Estimates for ideal, clean interfaces

We ran ML-predicted r2SCAN+rVV10 on Bi₂O₂Te(101) (I4/mmm) with a Sn(101) (I4₁/amd) overlayer (remark: this method failed a lab check: work of separation) and found that its interface separation energy is 0.6 J/m².
We ran ML-predicted r2SCAN+rVV10 on ZnGeP₂(110) (I4̄2d) with a ZrSe₃(001) (P2₁/m) overlayer and found that its interface separation energy is 0.4 J/m².
We ran ML-predicted r2SCAN+rVV10 on W(110) on RuB2(210) (ruthenium diboride structure) (remark: this method has passed no lab check, and failed one on pairs that react) and found that its work of interfacial separation per unit area is 4.8 J/m².
We ran ML-predicted r2SCAN+rVV10 on Pm-3m LaPd3(111) on P4/nmm BaHCl(001) (remark: this method failed a lab check: work of separation) and found that its interface separation energy is 0.6 J/m².
We ran ML-predicted r2SCAN+rVV10 on FeS₂(100) (Pa3̄) with a Pd(100) (Fm3̄m) overlayer (remark: this method failed a lab check: work of separation) and found that its interface separation energy is 2.6 J/m².
We ran ML-predicted r2SCAN+rVV10 on CdAs₂(110) (I4₁22) with a TaO₂(100) (P4₂/mnm) overlayer (remark: this method failed a lab check: work of separation) and found that its interface separation energy is 0.6 J/m².
We ran ML-predicted r2SCAN+rVV10 on Fm-3m Ir(100) on P43212 Y2Ge2O7(001) (remark: this method failed a lab check: work of separation) and found that its interface separation energy is 1.4 J/m².
We ran ML-predicted r2SCAN+rVV10 on YCuO₂(112̄2) (P6₃/mmc) with a Ti₂C(100) (Fd3̄m) overlayer (remark: this method failed a lab check: work of separation) and found that its interface separation energy is 2.2 J/m².
We ran ML-predicted r2SCAN+rVV10 on YNi₂(100) (Fd3̄m) with a CrB(111) (Cmcm) overlayer and found that its interface separation energy is 3.8 J/m².
We ran ML-predicted r2SCAN+rVV10 on SrP(101̄0) (P6̄2m) with a NbFeSb(110) (F4̄3m) overlayer and found that its interface separation energy is 2.1 J/m².
When MoSi₂(101) (I4/mmm) with a CoPt(101) (P4/mmm) overlayer is calculated with ML-predicted r2SCAN+rVV10, the interface separation energy is 3.8 J/m².
We ran ML-predicted r2SCAN+rVV10 on P63/mmc Nd(0001) on C2/m TaSb2(10-1) and found that its interface separation energy is 2.1 J/m².
We ran ML-predicted r2SCAN+rVV10 on La₂O₂Se(011̄1) (P3̄m1) with an AlInAs₂(100) (P4̄m2) [zincblende (110)] overlayer and found that its interface separation energy is 0.9 J/m².
When R-3 SbI3(10-11) on F-43m BN(100) is calculated with ML-predicted r2SCAN+rVV10, the interface separation energy is 0.5 J/m².
When TiB(001) (Pnma) with a PtAl(100) (P2₁3) overlayer is calculated with ML-predicted r2SCAN+rVV10, the interface separation energy is 3.3 J/m².
We ran ML-predicted r2SCAN+rVV10 on PdHg(101) (P4/mmm) with an IrO₂(100) (P4₂/mnm) overlayer and found that its interface separation energy is 1.4 J/m².
We ran ML-predicted r2SCAN+rVV10 on Bi₂Te₂Se(0001) (R3̄m) with a PbF₂(111) (Fm3̄m) overlayer and found that its interface separation energy is 0.3 J/m².
When Fd-3m LuIr2(100) on Pm-3m ErMg(100) is calculated with ML-predicted r2SCAN+rVV10, the interface separation energy is 4.2 J/m².
We ran ML-predicted r2SCAN+rVV10 on ScPtSb(110) (F4̄3m) with a KCl(100) (Fm3̄m) overlayer and found that its interface separation energy is 0.5 J/m².
We ran ML-predicted r2SCAN+rVV10 on AgYTe₂(101) (P4̄2₁m) with a MgAu(110) (Pm3̄m) overlayer (remark: this method failed a lab check: work of separation) and found that its interface separation energy is 0.9 J/m².
We ran ML-predicted r2SCAN+rVV10 on Cu₂HgGeS₄(103) (I4̄2m) with a TaO₂(100) (P4₂/mnm) overlayer (remark: this method failed a lab check: work of separation) and found that its interface separation energy is 0.9 J/m².
We ran ML-predicted r2SCAN+rVV10 on P4/mbm Mo3B2(100) on P6/mmm Li3N(10-10) (remark: this method failed a lab check: work of separation) and found that its interface separation energy is 2.8 J/m².
When MnTe(0001) (P6₃/mmc) with a CdSe(101̄0) (P6₃mc) overlayer is calculated with ML-predicted r2SCAN+rVV10, the interface separation energy is 0.7 J/m².
When Y₂S₃(101̄) (P2₁/m) with a CoGa(110) (Pm3̄m) overlayer is calculated with ML-predicted r2SCAN+rVV10 (remark: this method failed a lab check: work of separation), the interface separation energy is 0.9 J/m².